# Approximate values from a learned model

[ML-r2SCAN] Y9Ga7Ag11Ir (space group Cmcm): interband ε2 (1.5 eV) = 22.2
[ML-r2SCAN] VTi4Rh (space group Cmmm): elastic constant (C33) = 213 GPa